ML estimates (not first-principles results).

| Compound | Space group | Theory | Result |
|---|---|---|---|
| rhombohedral Zn7BeTe4S4 | #146 | ML-DFT-r2SCAN | hole mass 0.6 mₑ |
| cubic MgLa2N2F2 | #221 | ML-r2SCAN+rVV10 | hole mass 0.8 mₑ |
| hexagonal Ca5P3H | #193 | ML-DFT-r2SCAN | hole mass 0.28 mₑ |
| triclinic AsO2F | #1 | ML-DFT-r2SCAN | hole mass 6 mₑ |
| monoclinic calcium bismuth zirconium sulfide (CaBi2ZrS6) | #5 | ML-DFT-r2SCAN | hole mass 0.8 mₑ |
| ScSb3Se6 | P21/m | ML-r2SCAN+rVV10 | hole mass 0.9 mₑ |
| monoclinic potassium manganese zirconium sulfide (K2MnZr2S6) | #9 | ML-r2SCAN+rVV10 | hole mass 6 mₑ |
| BiGe2F11 | I4/mcm | ML-DFT-r2SCAN | hole mass 2.0 mₑ |
| triclinic niobium chromium molybdenum fluoride (NbCrMoF8) | #2 | ML-r2SCAN+U | hole mass 11 mₑ |
| tetragonal LuBaO2F | #129 | ML-r2SCAN+rVV10 | hole mass 1.9 mₑ |
| monoclinic SnMg2PBr3 | #11 | ML-r2SCAN+rVV10 | hole mass 0.5 mₑ |
| orthorhombic sodium manganese sulfide (Na2Mn3S4) | #72 | ML-DFT-r2SCAN | hole mass 4 mₑ |
| orthorhombic calcium titanium fluoride (CaTiF5) | #71 | ML-DFT-r2SCAN | hole mass 22 mₑ |
| orthorhombic AuYSrSe2S | #63 | ML-r2SCAN+rVV10 | hole mass 0.7 mₑ |
| orthorhombic LaSiP3 | #33 | ML-r2SCAN+rVV10, without spin-orbit coupling, averaged at 300 K, over all directions | mean hole effective mass mh* 1.0 mₑ |
| CoNbO4 | C2/m | ML-r2SCAN+U | hole mass 4 mₑ |
| Ba5Ga6O14 | Cmc21 | ML-r2SCAN+rVV10 | hole mass 15 mₑ |
| triclinic LaSb4AsSe6O3 | #2 | ML-DFT-r2SCAN | hole mass 1.4 mₑ |
| Cs4Li2Gd2Br9Cl3 | P-1 | ML-r2SCAN+rVV10 | hole mass 4 mₑ |
| Cu(NO3)2 | R-3m | ML-r2SCAN+U+rVV10 | hole mass 3 mₑ |
| monoclinic CoSiTe | #14 | ML-DFT-r2SCAN | hole mass 0.5 mₑ |
| monoclinic barium magnesium iridium oxide (Ba2MgIrO6) | #14 | ML-DFT-r2SCAN | hole mass 3.2 mₑ |
| triclinic Si3H14FPt2InN2O7 | #2 | ML-r2SCAN+rVV10 | hole mass 5 mₑ |
| triclinic Cu5S4O12Cl2 | #2 | ML-DFT-r2SCAN | hole mass 9 mₑ |
| Rb15TiCl3F16 | P-42m | ML-r2SCAN+rVV10 | hole mass 11 mₑ |
| rhombohedral cadmium tin fluoride (CdSnF6) | #148 | ML-DFT-r2SCAN | hole mass 5 mₑ |
| Ba2ScTaSe6 | Fm-3m | ML-r2SCAN+rVV10 | hole mass 0.6 mₑ |
| tetragonal PbCs2Cl2Br2 | #139 | ML-r2SCAN+rVV10 | hole mass 0.4 mₑ |
| Mg17In2SnSe9S12 | P-1 | ML-DFT-r2SCAN | hole mass 1.4 mₑ |
| trigonal potassium silver iridium bromide (K2AgIrBr6) | #164 | ML-r2SCAN+rVV10 | hole mass 2.6 mₑ |
| rhombohedral Cd3Se2I3NCl2 | #160 | ML-r2SCAN+rVV10 | hole mass 1.4 mₑ |
| triclinic C12H17AtO5S | #2 | ML-r2SCAN+rVV10 | hole mass 8 mₑ |